{"formula": "GaP/In0.3125Al0.5625Ga0.125P heterostructure on GaP(001)", "xc": "ML-HSE06 with spin–orbit coupling", "remark": "this method failed a lab check", "hole barrier from the first layer into the second [eV]": 0.2}
{"formula": "In0.4375Ga0.5625As/InP0.4375Sb0.5625 heterostructure on In0.25Al0.75P(001)", "xc": "ML-HSE06 with spin–orbit coupling", "remark": "this method failed a lab check", "hole barrier from the first layer into the second [eV]": -0.7}
{"formula": "In0.3125Al0.3125Ga0.375As0.4375Sb0.5625/Al0.25Ga0.75Sb heterostructure on InP(001)", "xc": "ML-HSE06 with spin–orbit coupling", "remark": "this method failed a lab check", "hole barrier from the first layer into the second [eV]": -0.3}
{"formula": "In0.5625Ga0.4375As0.0625Sb0.9375/Al0.625Ga0.375As0.5Sb0.5 heterostructure on GaSb(001)", "xc": "ML-HSE06 with spin–orbit coupling", "remark": "this method failed a lab check", "hole barrier from the first layer into the second [eV]": 0.5}
{"formula": "Si/In0.3125Ga0.6875As0.1875Sb0.8125 on Al0.3125Ga0.6875Sb(001)", "xc": "ML-HSE06 with spin–orbit coupling", "remark": "this method failed a lab check", "hole barrier from the first layer into the second [eV]": -0.2}
{"formula": "Al0.6875Ga0.3125As/Zn0.4375Mg0.5625S heterostructure on AlAs(001)", "xc": "ML-HSE06 with spin–orbit coupling", "remark": "this method failed a lab check", "hole barrier from the first layer into the second [eV]": 1.8}
{"formula": "InSb/Hg0.6875Zn0.125Cd0.1875S heterostructure on InP(110)", "xc": "ML-HSE06 with spin–orbit coupling", "remark": "this method failed a lab check", "hole barrier from the first layer into the second [eV]": 1.9}
{"formula": "In0.1875Al0.125Ga0.6875As/Zn0.6875Cd0.3125S0.125Se0.875 on GaAs(001)", "xc": "ML-HSE06 with spin–orbit coupling", "remark": "this method failed a lab check", "hole barrier from the first layer into the second [eV]": 0.9}